Approximate values from a learned model (not first-principles results)

## CsSiF5 in Imm2, temperature: 300
ML-DFT-r2SCAN results
isotropic average of the lattice thermal conductivity tensor at room temperature without isotopic disorder (phonon Boltzmann equation, r2SCAN meta-GGA): 1.04 W m-1 K-1

## Sr3Ca3TiO8 in C2/c, absolute temperature 300 K
ML-DFT-r2SCAN results
phonon thermal conductivity of the isotopically pure crystal: 3.8 W m-1 K-1

## BiAt in C2/m, absolute temperature 300 K
ML-DFT-r2SCAN results
phonon thermal conductivity of the isotopically pure crystal: 0.68 W m-1 K-1

## MgZrOsSn in F-43m, at 300 K
ML-DFT-r2SCAN results
phonon thermal conductivity of the isotopically pure crystal: 6.8 W m-1 K-1

## Cs2SrGeMoO7 in P1, absolute temperature 300 K
ML-DFT-r2SCAN results
phonon thermal conductivity of the isotopically pure crystal: 0.68 W m-1 K-1

## Nd2Cu2O5 in Pbam, absolute temperature 300 K
ML-DFT-r2SCAN results
phonon thermal conductivity of the isotopically pure crystal: 2.57 W m-1 K-1

## RaMn2P2 in I4/mmm, absolute temperature 300 K
ML-r2SCAN+rVV10 results
phonon thermal conductivity of the isotopically pure crystal: 6.2 W m-1 K-1

## SbOBr in C2/m
ML-DFT-r2SCAN results
isotropic average of the lattice thermal conductivity tensor at room temperature without isotopic disorder (phonon Boltzmann equation, r2SCAN meta-GGA): 2.43 W m-1 K-1

## AgCdAlTe3 in Cc, temperature: 300
ML-r2SCAN+rVV10 results
isotropic average of the lattice thermal conductivity tensor at room temperature without isotopic disorder (phonon Boltzmann equation, r2SCAN meta-GGA): 1.49 W m-1 K-1

## Na6CoSe4 in P63mc
ML-r2SCAN+rVV10 results
isotropic average of the lattice thermal conductivity tensor at room temperature without isotopic disorder (phonon Boltzmann equation, r2SCAN meta-GGA): 1.16 W m-1 K-1

## Ba3Ca3Sn2Te8 in C2, absolute temperature 300 K
ML-r2SCAN+rVV10 results
phonon thermal conductivity of the isotopically pure crystal: 0.93 W m-1 K-1

## Mg2MnZn2Se5 in C2, temperature: 300
ML-r2SCAN+rVV10 results
isotropic average of the lattice thermal conductivity tensor at room temperature without isotopic disorder (phonon Boltzmann equation, r2SCAN meta-GGA): 11.4 W m-1 K-1

## BaSn(PO4)2 in P-3, temperature: 300
ML-DFT-r2SCAN results
isotropic average of the lattice thermal conductivity tensor at room temperature without isotopic disorder (phonon Boltzmann equation, r2SCAN meta-GGA): 2.09 W m-1 K-1

## CuGeS3 in C2/m, absolute temperature 300 K
ML-r2SCAN+rVV10 results
phonon thermal conductivity of the isotopically pure crystal: 8.8 W m-1 K-1

## Tb3NiGaS7 in P63, absolute temperature 300 K
ML-DFT-r2SCAN results
phonon thermal conductivity of the isotopically pure crystal: 1.74 W m-1 K-1

## CuNi9O10 in P-1, at 300 K
ML-r2SCAN+U results
phonon thermal conductivity of the isotopically pure crystal: 13.9 W m-1 K-1

## Zr4HN5 in C2/m, at 300 K
ML-DFT-r2SCAN results
phonon thermal conductivity of the isotopically pure crystal: 8.2 W m-1 K-1

## Ca2Tl2Se5 in I-4m2
ML-r2SCAN+rVV10 results
isotropic average of the lattice thermal conductivity tensor at room temperature without isotopic disorder (phonon Boltzmann equation, r2SCAN meta-GGA): 0.81 W m-1 K-1

## NaSr3SbS6 in R-3c, absolute temperature 300 K
ML-DFT-r2SCAN results
phonon thermal conductivity of the isotopically pure crystal: 1.76 W m-1 K-1

## Ag2InYS4 in I-4
ML-DFT-r2SCAN results
isotropic average of the lattice thermal conductivity tensor at room temperature without isotopic disorder (phonon Boltzmann equation, r2SCAN meta-GGA): 0.57 W m-1 K-1

## double perovskite Sr2ScTaO6 in P21/c
ML-DFT-r2SCAN results
isotropic average of the lattice thermal conductivity tensor at room temperature without isotopic disorder (phonon Boltzmann equation, r2SCAN meta-GGA): 3.4 W m-1 K-1

## RbKPtC2 in P3m1, temperature: 300
ML-r2SCAN+rVV10 results
isotropic average of the lattice thermal conductivity tensor at room temperature without isotopic disorder (phonon Boltzmann equation, r2SCAN meta-GGA): 6.5 W m-1 K-1

## ZnSrSe2 in I-42d, absolute temperature 300 K
ML-DFT-r2SCAN results
phonon thermal conductivity of the isotopically pure crystal: 0.91 W m-1 K-1

## C18H6F10 in P-1, absolute temperature 300 K
ML-DFT-r2SCAN results
phonon thermal conductivity of the isotopically pure crystal: 1.73 W m-1 K-1